Compound; Space group; System; Method; Remark; Result
a-SiO2/(Lu,Ti)O_x/a-HfO2 (Lu:Ti = 75:25 in the interlayer); -; -; ML-DFT-r2SCAN; "a learned potential made the glass; this method failed a lab check; the HfO2 is largely crystalline"; V_th shift -0.150 V
Mg2Zn4Ge3Bi; P-4m2; -; ML-DFT-r2SCAN; -; modulus of elasticity in shear 17.7 GPa
LaAlCo3O7; Pnma; -; ML-r²SCAN+U and PBEsol+U; -; static ε_r 16.7
ZrCu4Ag; F-43m; -; ML-DFT-r2SCAN; -; room-temperature resistivity 31.1 micro-ohm cm
AuGeAs; C2; carbon atom occupying an arsenic lattice site, in the growth that favours it most; ML-r²SCAN with HSE06 band edges; further charges may be stable; midgap formation energy 3.11 eV
crystalline W3Zr gate electrode on a-ZrO2, interfacial oxygen 2 nm⁻²; -; -; ML-DFT-r2SCAN; "a learned potential made the glass; this method failed a lab check"; effective work function 3.82 eV
Mn8Co2Ga; C2/m; (201) surface; ML-DFT-r2SCAN; -; γ_surf 1.87 J/m²
Ba2Zr5O12; P-1; -; ML-DFT-r2SCAN; -; static ε_r 18.7
Ti3Ir on amorphous ZrO2; -; -; ML-DFT-r2SCAN; "a learned potential made the glass; this method failed a lab check"; effective work function 3.74 eV
Mo(110) on β-YF3-structured YF3(111); -; -; ML-r²SCAN+rVV10 with HSE06 band edges; -; E_c − E_F at the interface 3.65 eV
Ti(0001) on paratellurite-structured TeO2(101); -; -; ML-r²SCAN+rVV10 with HSE06 band edges; -; E_c − E_F at the interface 1.63 eV
TiGeMoO6; P-31c; pair of O_Ti and Ti_O antisite defects, charge: 0; ML-DFT-r2SCAN; -; energy required to interchange two atoms on nearby lattice sites 9.34 eV